# Approximate values from a learned model (not calculations)

Crystal & Symmetry & System & Theory & Remark & Transition level above valence band (+1/0) [eV] \\
\hline
AlAs & F-43m & As vacancy & ML-DD-RSH-CAM & further charges may be stable & 1.57 \\
cubic MgHg$_{3}$Se$_{4}$ & P$\bar{4}$3m, cubic & Pd substituting for Mg (PdMg) & ML-r2SCAN+rVV10 with HSE06 band edges & further charges may be stable & 0.38 \\
Ba3SiO & Pnma & O on Si's site & ML-r2SCAN+rVV10 with HSE06 band edges & further charges may be stable & 0.33 \\
cubic MnZn$_{2}$Cd$_{3}$SeS$_{5}$ & P$\bar{4}$3m, cubic & Dy substituting for Cd (DyCd) & ML-r2SCAN+rVV10 with HSE06 band edges & further charges may be stable; 4f levels left out & 2.34 \\